To the reader: each result here is what a machine-learned model estimates the named functional would give, not a calculation or measurement. Some random noise has been added.

The short answer is that the ML-predicted HSE06 hybrid DFT pair binding energy (positive = bound) for neutral pair from neutral constituents for Ruᵢ–Ni_Si in diamond cubic elemental silicon is 2.0 eV.
The ML-predicted r²SCAN+rVV10 prediction for the relaxed work of separation (cost per unit area of detaching the film, with the impurity on the more favourable face) of the In (101)/tetragonal zirconia-structured HfO2 (001) interface after the addition of 13.6 hydrogen atoms per square nanometre (remark: this method failed a lab check: a work of adhesion's change between two substrates) is about 0.4 J/m2.
For a system consisting of the La3In/SiGe (110) interface with the Sb_Si substitutional defect (remark: an idealized interface), the ML-predicted r2SCAN meta-GGA segregation energy per dopant atom is about -1.1 eV.
Using ML-predicted HSE06 hybrid DFT, we find that the E_b (positive if bound) for neutral defects for the Pt interstitial neighboring a N substitutional on O in tetragonal SrTiO₃ (#140) is 3.0 eV.
In ML-predicted HSE06 hybrid DFT, the complex binding energy (neutral pair from neutral constituents, positive = bound) associated with a P-on-N substitution complexed with a Cr-on-Al substitution (P_N–Cr_Al) in wurtzite aluminum nitride (No. 186) is about 1.49 eV.
